Within ML-r²SCAN, a neutral arsenic vacancy (V_As) in ordered CuAs0.5P0.5 in R-3m, rhombohedral (As-rich) is found to have a defect formation energy of 0.4 eV.

the interface of SrSnO3 with CaSnO3 on a (001) NaNbO3 substrate was studied in an ML model of a dielectric-dependent hybrid + SOC (remark: this method failed a lab check), where its hole barrier from SrSnO3 into CaSnO3 equals 0.1 eV.

Within ML-r2SCAN+rVV10, monolayer HfSe2 supported on Ti3C2Cl2 is found to have an unrelaxed separation energy per unit area of 0.2 J/m².

ScNa3Sb2Se6 in C2/m, monoclinic was studied in ML-r2SCAN+rVV10, where its predicted energy gap equals 1.5 eV.

glassy Mg0.58La0.29Si0.13O1.28 was studied in an ML model of a learned potential, where its density equals 4.3 g/cm³.

Within ML-HSE06 on a learned potential's paths, vacancy-mediated copper self-diffusion in CuEr2Ge4O12 in P-1, triclinic (ion charge: 2, path: the easiest) is found to have an activation barrier for hopping of 1.9 eV.

Within ML-r²SCAN, Pt2SnO6 in P-31m, trigonal is found to have an E_form of -1.0 eV atom⁻¹.

glassy S0.44As0.33Ge0.17Sb0.06 was studied in ML-r2SCAN+rVV10 (remark: a learned potential made the glass), where its ΔEf equals -0.1 eV atom⁻¹.